Neural-network predictions:

Within ML-r2SCAN, Y4Ti3O12 (I4/mmm) is found to have an in-plane (ab) electron effective mass of 0.71 m_e. Within ML-r2SCAN, YScUNiB16 (P4/mmm) is found to have an interband contribution to ε_2 at 5 eV of 8.39.